Estimates from a network trained on simulations

Within ML-r2SCAN+rVV10, BaNaAuGeS4 (C2, monoclinic) (for T = 300 K) is found to have a κ_lat without phonon-isotope scattering of 1.0 W m⁻¹ K⁻¹.
Within ML-r2SCAN+rVV10, the thallium uranium selenide Tl4USe5 (I4/m, tetragonal) (for T = 300 K) is found to have a κ_lat without phonon-isotope scattering of 0.7 W m⁻¹ K⁻¹.
CaScInTeSe6 (C2, monoclinic) (for T = 300 K) was studied in ML-r²SCAN, where its κ_lat without phonon-isotope scattering equals 1.4 W m⁻¹ K⁻¹.
Within ML-r2SCAN+rVV10, the mercury tin sulfide HgSnS3 (P2_1/m, monoclinic) is found to have an isotropic average of the lattice thermal conductivity tensor at 300 K without isotopic disorder (phonon Boltzmann equation, r2SCAN meta-GGA) of 1.6 W m⁻¹ K⁻¹.
CeTi7O16 (P3m1) (at 300 K) was studied in ML-r²SCAN, where its κ_lat without phonon-isotope scattering equals 2.4 W m⁻¹ K⁻¹.
CsKGeSeS2 (C2/m, monoclinic) (temperature: 300) was studied in ML-r2SCAN+rVV10, where its isotropic average of the lattice thermal conductivity tensor at 300 K without isotopic disorder (phonon Boltzmann equation, r2SCAN meta-GGA) equals 0.5 W m⁻¹ K⁻¹.
Within ML-r²SCAN, Al2P3O9F3 (P6_3/m, hexagonal) (for T = 300 K) is found to have a κ_lat without phonon-isotope scattering of 4 W m⁻¹ K⁻¹.
the indium tin oxide In2SnO4 (Fddd, orthorhombic) (for T = 300 K) was studied in ML-r2SCAN+rVV10, where its κ_lat without phonon-isotope scattering equals 4 W m⁻¹ K⁻¹.
the copper beryllium gallium selenide CuBe2GaSe4 (Cm, monoclinic) (for T = 300 K) was studied in ML-r²SCAN, where its κ_lat without phonon-isotope scattering equals 12 W m⁻¹ K⁻¹.
the magnesium plutonium sulfide Mg2PuS4 (Pbam, orthorhombic) was studied in ML-r2SCAN+rVV10, where its isotropic average of the lattice thermal conductivity tensor at 300 K without isotopic disorder (phonon Boltzmann equation, r2SCAN meta-GGA) equals 2.9 W m⁻¹ K⁻¹.
La8V2W2I2O13 (P-1, triclinic) (temperature: 300) was studied in ML-r²SCAN, where its isotropic average of the lattice thermal conductivity tensor at 300 K without isotopic disorder (phonon Boltzmann equation, r2SCAN meta-GGA) equals 3.1 W m⁻¹ K⁻¹.
RbInSb (C2/m) was studied in ML-r²SCAN, where its isotropic average of the lattice thermal conductivity tensor at 300 K without isotopic disorder (phonon Boltzmann equation, r2SCAN meta-GGA) equals 1.4 W m⁻¹ K⁻¹.